At the ML-r²SCAN+U level, the (110) face of Ca$_2$MoO$_4$ (space group No. 91) shows an ionization potential of 3.39 eV.
At the ML-r²SCAN+rVV10 level, the (111) face of double perovskite neodymium magnesium titanate (remark: 4f levels left out) shows an ionization potential of 6.37 eV.
At the ML-r2SCAN meta-GGA level, the (0001) face of Ni$_4$Ta$_2$O$_9$ (space group No. 165) shows an ionization potential of 5.14 eV.
At the ML-r²SCAN+rVV10 level, the (001) face of chalcopyrite BeSnP$_2$ shows an ionization potential of 5.44 eV.